Every entry in this file is a machine-learned estimate of what the listed functional would return, not a calculated or measured result. Some random noise has been added.

We consider bismuth substituting for Si at the Sc3Si5/SiGe(110) interface (remark: an idealized interface), for which the ML-predicted r²SCAN best-site segregation energy (interface minus semiconductor interior) is -1.56 eV.
Based on ML-predicted r²SCAN, the relaxed work of adhesion for an interface holding fluorine at a dose of 1.0e15 cm^-2 between Pd(001) and SnO2(110) (rutile type) (remark: not checked against measurements) is estimated at 1.1 J/m2.
The ML-predicted HSE prediction for the binding energy (positive if they attract) (between neutral defects) of the complex formed by substitutional F on the O site and interstitial O in magnesium oxide is about 5.38 eV.
[ML-predicted HSE] The binding energy (positive if they attract) (between neutral defects) for the molybdenum-bromine pair (Mo_Sn–Br_O) in rutile stannic oxide is 2.02 eV.
The short answer is that the ML-predicted r²SCAN+rVV10 work of adhesion (energy per area to part the interface into relaxed surfaces, leaving the impurity where the energy is lower) for an overlayer of Ag(111) on HfO2(001) (baddeleyite structure) with hydrogen at 0.95 monolayer coverage at the buried interface (remark: this method failed a lab check: a work of adhesion's change between two substrates) is 0.66 J/m2.
Density functional theory with ML-predicted r²SCAN puts the film-substrate work of separation (including relaxation, with the impurity remaining on the surface where it is more stable) for a layer of In(101) on a substrate of Al-terminated Ta2AlC(0001) (211 MAX type) with chromium at a coverage of 2/3 ML sandwiched between them (remark: not checked against measurements) at 2.2 J/m2.
The ML-predicted HSE number for the binding energy of the complex (> 0 is attractive) for neutral defects of a Ti–Cl defect pair (Tiᵢ–Clᵢ) in Ge (germanium) is about 0.44 eV.
Based on ML-predicted HSE, the trap binding energy (last interstitial only, all species neutral, positive if trapped) for an interstitial fluorine atom held at the vacancy-dopant cluster P2V in α-Ge is estimated at about 1.94 eV.
The ML-predicted r²SCAN number for the relaxed film-substrate work of separation of an interface holding 10.7 atoms/nm² of boron between Ir(001) and Al2O3(100) (β-gallia structure) (remark: not checked against measurements) is 0.4 J/m2.
Question: For the cadmium-calcium pair (Cd_Ge–Ca_Ge) in zinc blende SiGe (F-43m, atomically ordered alloy), what is the binding energy of the complex (neutral defects, isolated defects minus complex) in ML-predicted HSE? Answer: about 0.9 eV.
System: the copper-antimony pair (Cu(Si)–Sb(Si)) in Si; functional: ML-predicted HSE; binding energy of the complex (neutral defects, energy released on pairing): 1.4 eV.
For a system consisting of the complex formed when interstitial fluorine joins a vacancy whose nearest neighbours include one Mg in Ge (germanium), the ML-predicted HSE trapping energy (energy released when the neutral cluster binds one more neutral interstitial) is 1.96 eV.
ML-predicted HSE puts the E_bind (neutral defects, positive = bound) for the complex formed by Sr on a lattice site and Nb in an interstitial position (Sr_Ge–Nbᵢ) in α-germanium at 2.3 eV.
At the ML-predicted r²SCAN level, the segregation energy (minimum dopant energy over interface sites minus its energy within the semiconductor) for substitutional beryllium at an interface site in the Pd/SiGe(001) stack (remark: an idealized interface) is -1.5 eV.
With exchange and correlation described by ML-predicted HSE, the binding energy (positive if they attract) (between neutral defects) for a vacancy–Zr defect pair (V_Si–Zr_i) in Si is 3.0 eV.
In ML-predicted r²SCAN+rVV10, the relaxed separation energy per unit area associated with CuAu(101) in contact with TaSi2(11-21) (C40 type) across an interface containing a sheet density of 7.8e14 oxygen atoms per cm² (remark: this method has passed no lab check, and failed one on pairs that react) is 1.2 J/m2.
This section concerns Au(001) on VC(001) (rock salt type) with sulfur impurities at 1.3e15 cm⁻² trapped beneath the film (remark: this method has passed no lab check, and failed one on pairs that react), whose work of adhesion (energy per area to part the interface into relaxed surfaces, leaving the impurity where the energy is lower) in ML-predicted r²SCAN+rVV10 is 1.1 J/m2.
